MgIrCa2Ge (space group Imm2) by ML-r²SCAN → intraband plasma frequency 3.98 eV
Fe3Mo (space group C2/m) by ML-r2SCAN, from the Fermi surface → average plasma frequency 4.14 eV
Sc4FePd (space group C2/c) by ML-r²SCAN → intraband plasma frequency 1.85 eV
ErCoSn (space group P-62m) by ML-r²SCAN → intraband plasma frequency 1.90 eV
CuPtZr2 (space group C2) by ML-r²SCAN → intraband plasma frequency 2.56 eV
TaCe2S6 (space group P21/c) by ML-r²SCAN → intraband plasma frequency 0.45 eV
ZnMn5Pr (space group Immm) by ML-r²SCAN → intraband plasma frequency 2.05 eV
Y8Sn3AsTe4 (space group R-3m) by ML-r2SCAN+rVV10 → intraband plasma frequency 2.74 eV
Y2Pt4SnAl (space group P-3m1) by ML-r²SCAN → intraband plasma frequency 4.91 eV
HfNb3C4 (space group P-3m1) by ML-r²SCAN → intraband plasma frequency 3.65 eV
MnSc10MgS10 (space group I222) by ML-r2SCAN+rVV10 → intraband plasma frequency 2.57 eV
W3Ag3Co6GaY6 (space group Cmmm) by ML-r²SCAN → intraband plasma frequency 2.18 eV